Calculated results with some random noise added

We ran approximate HSE06 on the nearest-neighbour pair of a vacancy left by a missing Ga atom and one Si atom in place of a host Ga atom in ZB GaAs (remark: v_Ga can rearrange into a lower defect) and found that its binding energy, neutral complex from neutral partners is 1.64 eV.

We ran approximate HSE06 on a V_B vacancy in zinc-blende BAs and found that its position of the -1/-2 level above the VBM is 1.27 eV.

When the 1NN complex of N substituting for O with Al occupying one Ga site in crystalline InGaZnO4, with Ga and Zn ordered in rows is calculated with approximate HSE06, the energy of the +2/0 transition above the valence band top is 1.49 eV.

When the nearest-neighbour configuration of C at a site normally held by O and the Si-on-Hf substitution in polar orthorhombic HfO2 is calculated with approximate HSE06, the energy lowering upon pairing, C_O(+1) + Si_Hf(0) → C_O–Si_Hf(+1) is 2.9 eV.

When an O_N substitution next to a vacant N site in wurtzite GaN [P63mc] is calculated with approximate HSE06, the +4/+2 level, VBM-referenced is 0.14 eV.

When Zr substituting Ti and migrating via a Ti vacancy in TiC (rock-salt) is calculated with approximate r2SCAN (remark: The C atoms round a vacancy of Ti can bond to each other in many ways, of which a search meets only some), the rate-limiting migration barrier (in all three dimensions) is 5.06 eV.

When Nb on the Zr sublattice immediately neighbouring substitutional Cl on the O site in monoclinic ZrO2 is calculated with approximate HSE06, the binding energy with pair and constituents neutral is 1.58 eV.

When the Y_Al-N_i pair in wurtzite AlN [P63mc] is calculated with approximate HSE06, the charge transition level (+1/0) below the conduction band minimum is 4.16 eV.

When B at a Si site paired with a H atom at an interstitial site in hafnon (HfSiO4) is calculated with approximate HSE06, the transition level above valence band (+1/0) is 0.57 eV.

When Ag migration by the vacancy mechanism in W [Im-3m] (bcc, on W's site, paired with a vacancy of W) is calculated with approximate r2SCAN, the rate-limiting migration barrier (in all three dimensions) is 1.74 eV.

We ran approximate r2SCAN on As atom at an interstitial site [+1] in SiC [P63mc] (4H, unpaired electrons: 2) (remark: If the spin changes on the way, to 0 unpaired electrons, the barrier in HSE06 could be as low as 3.06 eV) and found that its activation energy for migration (within the (0 0 1) plane) is 3.3 eV.

We ran approximate HSE06 on the first-neighbour pair formed by N at an interstitial site and the N_i defect in diamond cubic Si [Fd-3m] and found that its equilibrium binding energy at the valence band's top is 2.77 eV.

When interstitially diffusing Mo carrying total charge 0 in Ge [Fd-3m] (diamond-cubic) is calculated with approximate HSE06 (remark: At the highest saddle the closed shell isn't the lowest electronic state; If the spin changes on the way, to 2 unpaired electrons, the barrier in r2SCAN in the smaller cell could be as low as 0.80 eV; If the spin changes on the way, to 4 unpaired electrons, the barrier in r2SCAN could be as low as 0.80 eV; If the spin changes on the way, to 4 unpaired electrons, the barrier in HSE06 could be as low as 0.87 eV), the migration barrier (in all three dimensions) is 2 eV.

When H interstitial in charge state +1 in bulk 2H-MoS2 is calculated with approximate r2SCAN, the migration barrier (within the (0 0 1) plane) is 0.09 eV.

We ran approximate r2SCAN on gallium migration by the vacancy mechanism in Nb [Im-3m] (bcc, on Nb's site, paired with a vacancy of Nb) and found that its hopping barrier for long-range diffusion (in all three dimensions) is 0.88 eV.

We ran approximate HSE06 on the V_O-H_i pair in θ-Al2O3 and found that its binding energy (positive if they attract) (v_O(+2) + H_i(+1) → v_O–H_i(+3)) is -1.2 eV.